Machine-learning estimates, not calculations

Within ML-predicted r2SCAN+rVV10, orthorhombic GeAsSe(001) covered by tetragonal ZrSiSe(001) (remark: this method failed a lab check: work of separation) is found to have a work of separation of 0.31 J/m².

Within ML-predicted r2SCAN+rVV10, I4/mcm Hf2Si(001) on P4/mmm TaRu(101) is found to have a work of separation of 4.25 J/m².

tetragonal AlInP2(100) [zincblende (110)] covered by rhombohedral LaCuO3(01-12) was studied in ML-predicted r2SCAN+rVV10 (remark: this method failed a lab check: work of separation), where its work of separation equals 3.7 J/m².

Within ML-predicted r2SCAN+rVV10, cubic RaF2(111) covered by cubic K(111) (remark: this method failed a lab check: work of separation) is found to have a work of separation of 0.26 J/m².

Within ML-predicted r2SCAN+rVV10, cubic CuBr(110) covered by cubic Ge(110) is found to have a work of separation of 1 J/m².

Within ML-predicted r2SCAN+rVV10, tetragonal AlInP2(112) [zincblende (110)] covered by orthorhombic NiGe(101) (remark: this method failed a lab check: work of separation) is found to have a work of separation of 1.67 J/m².

Within ML-predicted r2SCAN+rVV10, cubic KBr(110) covered by rhombohedral As(0001) (remark: this method failed a lab check: work of separation) is found to have a work of separation of 0.24 J/m².

Within ML-predicted r2SCAN+rVV10, Pm-3m TaIr3(100) on Pnnm FeP2(101) (remark: this method failed a lab check: work of separation) is found to have a work of separation of 5.1 J/m².